Estimated by a model fitted to DFT

- LaMg3 (110) grown on Na3OCl (100): ML-estimated r2SCAN+rVV10 (remark: this method failed a lab check: work of separation) work of separation 1.34 J/m2
- Ti5Se4 (110) grown on CsICl2 (12-32): ML-estimated r2SCAN+rVV10 (remark: this method failed a lab check: work of separation) work of separation 1.34 J/m2